# Machine-learning estimates for known or invented materials

ML-r²SCAN gives a crystalline AlV/a-Al2O3 gate stack (remark: a learned potential made the glass; this method failed a lab check) an effective gate work function φm,eff of 3.78 eV.
ML-r²SCAN predicts that crystalline Ru3Ba on amorphous ZrO2 with 4.5 O/nm² between them (remark: a learned potential made the glass; this method failed a lab check) has an effective gate work function φm,eff of 3.69 eV.
ML-r²SCAN predicts that a La3Tl/a-ZrO2 gate stack (remark: a learned potential made the glass; this method failed a lab check) has an effective gate work function φm,eff of 3.57 eV.
ML-r²SCAN gives a largely disordered BeMo/a-HfO2 gate stack (remark: a learned potential made the glass; this method failed a lab check) an effective gate work function φm,eff of 3.89 eV.